Output of a DFT surrogate for possibly hypothetical materials

[ML-DFT-r2SCAN] Ir2Mg4Na2O24Pu7 (10-1) surface (space group #1): work function = 4.61 eV
[ML-DFT-r2SCAN] distrontium ruthenate (Sr2RuO4) (space group #139), (001) slab: work function = 2.25 eV
[ML-DFT-r2SCAN] zirconium copper arsenide ZrCuAs2 (space group #129), (100) slab: work function = 4.48 eV
[ML-DFT-PBEsol] Fe2ReAl (space group P4/mmm), (102) surface: work function = 5.04 eV
[ML-DFT-r2SCAN] nickel aluminum germanide NiAl3Ge3 (space group #166), (01-15) slab: work function = 4.47 eV
[ML-DFT-r2SCAN] Mg-Hf-Pt compound MgHf3Pt2 (space group #26), (011) slab: work function = 3.67 eV
[ML-DFT-r2SCAN] Hf5S2Sb6Ta5 (10-12) surface (space group #193): work function = 3.97 eV
[ML-DFT-r2SCAN] ruthenium niobium oxide Ru3Nb5O16 (space group #113), (110) slab: work function = 5.26 eV